Calculated results with some random noise added

Calculations on the complex formed by a carbon-for-oxygen substitution and a nitrogen-for-oxygen substitution in alpha-aluminum oxide with approximate HSE06 (remark: the host may rearrange around C_O–N_O(+3)) yield a binding energy E_b (energy released on pairing) for C_O⁺³ + N_O⁰ → (C_O–N_O)⁺³ of 3.37 eV.